These calculated values have been blurred a little, so none is exact

Formula, Case, Method, Remark, Result
θ-Al2O3, "He_i migration, neutral charge state", approximate r2SCAN meta-GGA, -, migration barrier (along [0 1 0]) 1 eV
GaN, "Zr_i migration, 4+ charge state", approximate HSE06 hybrid DFT, "In r2SCAN a form with the displaced host atom further from the guest, or the host further rearranged, lies up to 0.2 eV below the lowest compact form", migration barrier (within the (0 0 1) plane) 1.5 eV
α-quartz GeO2, "Ar_i migration, neutral charge state", approximate r2SCAN meta-GGA, -, migration barrier (along [0 0 1]) 0.68 eV